Machine-learning estimates, not calculations

[ML-r2SCAN+rVV10] fcc Al(111)/CsCl-type SmRh(100) stack: work of separation = 4.07 J/m²
[ML-r2SCAN+rVV10] tetragonal Rb₂CaH₄(001)/cubic ZnSe₂(100) stack: work of separation = 0.29 J/m²
[ML-r2SCAN+rVV10] tetragonal Ti₅Si₄(001)/tetragonal SrHCl(001) stack (remark: this method failed a lab check: work of separation): work of separation = 0.52 J/m²
[ML-r2SCAN+rVV10] interface between Ce(001) and aluminium diboride-structured YB₂(10−11) (remark: this method has passed no lab check, and failed one on pairs that react): work of separation = 2.53 J/m²